Calculated results with some random noise added

wurtzite GaN (P63mc), In_Ga substitutional defect immediately neighbouring an empty N lattice site by approximate HSE06 -> fixed-charge binding energy for In_Ga(0) + v_N(+1) → In_Ga–v_N(+1) 0.33 eV